Estimates for ideal, clean interfaces

Formula  Method  Remark  Interface separation energy [J m-2]
NiB(111)/Zr(0001) junction  ML-predicted r2SCAN+rVV10  -  4.4
Pm-3m Sr3SnO(100) on P21212 Pd7Se4(100)  ML-predicted r2SCAN+rVV10  -  2.2
Ibam Ti6Ge5(010) on Im-3m Nb(110)  ML-predicted r2SCAN+rVV10  -  3.8
PdHg(101)/ZrSiSe(001) junction  ML-predicted r2SCAN+rVV10  -  0.7
Pbcn Mo2C(101) on Fm-3m Ag(110)  ML-predicted r2SCAN+rVV10  -  2.6
YB2(10-11)/C-type Pr2O3(110) junction  ML-predicted r2SCAN+rVV10  this method failed a lab check: work of separation  1.5
Hf3Te2(001)/4H SiC(11-20) junction  ML-predicted r2SCAN+rVV10  this method failed a lab check: work of separation  0.7
NbRh3(100)/Ba3In2O6(001) junction  ML-predicted r2SCAN+rVV10  this method failed a lab check: work of separation  1.9
P63/mmc Cr2AlC(0001) on P63/m Si3N4(0001)  ML-predicted r2SCAN+rVV10  this method failed a lab check: work of separation  3.9
SrSe(100)/InAs(100) junction  ML-predicted r2SCAN+rVV10  -  0.7
IrO2(101)/Te2SO7(110) junction  ML-predicted r2SCAN+rVV10  this method failed a lab check: work of separation  1.1
Im-3m Li(110) on Pm-3m ScF3(110)  ML-predicted r2SCAN+rVV10  this method failed a lab check: work of separation  1
C2/m NbSb2(10-1) on I4/mcm V5Si3(100)  ML-predicted r2SCAN+rVV10  -  2.7
RbF(100)/Bi2TeO6(010) junction  ML-predicted r2SCAN+rVV10  -  0.8
NiSi2(110)/Ca3AsN(100) junction  ML-predicted r2SCAN+rVV10  this method failed a lab check: work of separation  1
Pm-3m YbPd(111) on P63/mmc Nb2AlC(0001)  ML-predicted r2SCAN+rVV10  -  3.4